Crystal, Symmetry, Theory, Refractive index at long wavelengths
NaNpH₂Cl₈, "P1̄, triclinic", ML-r²SCAN+rVV10 shifted to the HSE06 gap, 1.76
K3Sc2BiSe6, C2/m, ML-r²SCAN shifted to the HSE06 gap + SOC, 2.58
Mg₂MnPbC₄O₁₂, "P3̄, trigonal", ML-r²SCAN shifted to the HSE06 gap, 1.76
Ba₂Ni(PO₄)₂, "P2₁/c, monoclinic", ML-r²SCAN+U shifted to the HSE06 gap, 1.67